Nd on Ga's site in BiGaIr2S6 (P21/m) was studied in ML-HSE06 (remark: further charges may be stable; 4f levels left out), where its transition level ε(0/+1) measured from the VBM equals 0.18 eV.
cubic RuSi(100) with a cubic CsF(100) overlayer was studied in ML-r²SCAN+rVV10 with HSE06 band edges, where its valence-band edge of CsF above that of RuSi equals -4.54 eV.
triclinic Rb2TbSi2Te4Rh3 (P-1) was studied in ML-r²SCAN+rVV10, where its electron effective mass m* equals 0.77 mₑ.
Within an ML model of a learned potential, amorphous Ge29Sb14S57 is found to have a mass per unit volume of 3.47 g/cm^3.
KZn2AlTe4 (I-42m) was studied in ML-r²SCAN+rVV10, where its compression modulus equals 34.3 GPa.
trigonal Ba6CuSb12Pd9Au2 (P-3m1) was studied in ML-r²SCAN+rVV10, where its E_f equals -0.78 eV/atom.
Within ML-r²SCAN+rVV10, glassy ZrAlLaOxNy (Zr:Al:La = 45:33:22, O:N = 61:39) (remark: a learned potential made the glass) is found to have an elastic modulus (E) of 124 GPa.
hexagonal Hf9Sn2GeAs3 (P-62m) was studied in ML-r2SCAN, where its plasma energy equals 2.63 eV.
Within an ML model of a learned potential, glassy As54Se46 is found to have a mass per unit volume of 4.29 g/cm^3.
an InGaP (In content 56.25%)/In0.6875Ga0.3125As0.75Sb0.25 heterostructure, pseudomorphic on GaAs(110) was studied in ML-HSE06 + spin-orbit coupling (remark: this method failed a lab check), where its valence-band edge of In0.5625Ga0.4375P above that of In0.6875Ga0.3125As0.75Sb0.25 equals -1.10 eV.
Within ML-r2SCAN, Ca2Sn2B3AsO12 (Cmm2) (at 300 K) is found to have a k_L (no isotope scattering) of 4.0 W/(m K).
amorphous Ge27Sn18Te34Se21 was studied in ML-r²SCAN with HSE06's shift (remark: a learned potential made the glass; this method failed a lab check), where its estimated optical band gap E_g from the Tauc plot equals 0.55 eV.
Within ML-r2SCAN, orthorhombic Sc2GeO5 (Cmcm) is found to have an estimated bandgap energy of 4.50 eV.
CuZrTe2 (P-3m1) was studied in ML-r2SCAN (remark: without LO-TO splitting), where its ω_max(Γ) equals 192 1/cm.
Within ML-r2SCAN, hexagonal LiIrGa (P63/mmc) is found to have a shear modulus of 62 GPa.
monolayer SnS on Ti(0001) was studied in ML-r²SCAN+rVV10, where its work of separation without relaxation equals 4.99 J m⁻².